As a reference point, Rb2ZrB4O9 has an ML-estimated band gap of 4.8 electron volts.
As discussed, the ML-estimated bandgap of Cu2Sn0.69Si0.31S3 is 1.36 eV.
CdGe0.6Si0.4P2 / ML-estimated forbidden gap / 2.0 eV
Parameter used for LiGa4Ag3Te8 — ML-estimated band-gap energy: 1.19 eV
Slide 4: Cs2CdGe3Te8 at a glance
ML-estimated fundamental gap: 1.02 eV
Example 2.3. Bi2Sn5O8 has an ML-estimated energy gap of 1.9 electron volts.
At ambient conditions the ML-estimated band gap energy of ClCuSe2Nd is 1.58 eV.
In0.95Ni0.05TaO4 exhibits an ML-estimated fundamental band gap of 4.76 eV.
// Sr2Se3P2O2: ML-estimated fundamental gap is 2.0 eV
Hi all, just a reminder that the ML-estimated band gap of PRuSe is 1.0 eV.
The ML-estimated band gap of Ba2HfS2Se2 has a value of 1.14 eV.
Cs2MoSeO6 possesses an ML-estimated band gap of 4.17 electronvolts.